crystal; theory; remark; separation work [J/m2]
Au(001) on valentinite-type Sb2O3(100); ML-r2SCAN+rVV10; this method failed a lab check; 0.52
Na(110) on orthorhombic perovskite-type LaScO3(001); ML-r2SCAN+rVV10; this method failed a lab check; 0.63
Co(0001) on BaF2(110) (fluorite structure); ML-r2SCAN+rVV10; this method failed a lab check; 0.45
Cu3Au(111) on Ca-terminated orthorhombic perovskite-type CaTiO3(010); ML-r2SCAN+rVV10; this method failed a lab check; 0.92
Tl(0001) on CuAl2-type Ta2B(101); ML-r2SCAN+rVV10; this method failed a lab check; 2.16
Li(110) on B-type pentoxide-type Ta2O5(100); ML-r2SCAN+rVV10; this method failed a lab check; 1.69
Ag(111) on C40-type TaSi2(0001); ML-r2SCAN+rVV10; this method failed a lab check; 2.35
Ba(110) on molybdenum disilicide-type WSi2(101); ML-r2SCAN+rVV10; this method failed a lab check; 2.16
Au(001) on Si-ended Mo3Si(110) (A15 structure); ML-r2SCAN+rVV10; this method failed a lab check; 2.76
Au(001) on FeSi-type CoSi(001); ML-r2SCAN+rVV10; this method failed a lab check; 2.64
Ni(001) on TeO2(101) (paratellurite structure); ML-r2SCAN+rVV10; this method failed a lab check; 1.49
RuAl(110) on rutile-type SnO2(101); ML-r2SCAN+rVV10; this method failed a lab check; 2.58
CuAu(101) on SiC(11−20) (4H type); ML-r2SCAN+rVV10; this method failed a lab check; 2.36
In(101) on CrB-type TaB(101); ML-r2SCAN+rVV10; this method failed a lab check; 2.32
Nb(110) on O-terminated delafossite-type PtCoO2(01−11); ML-r2SCAN+rVV10; this method failed a lab check; 4.16
Sc(0001) on Al2O3(0001) (corundum type); ML-r2SCAN+rVV10; this method failed a lab check; 2.04